According to ML-r2SCAN+rVV10, Cs3RbNa4Po4 [I4/mmm] has a predicted minimum vertical gap between the valence and conduction bands of 1.8 eV.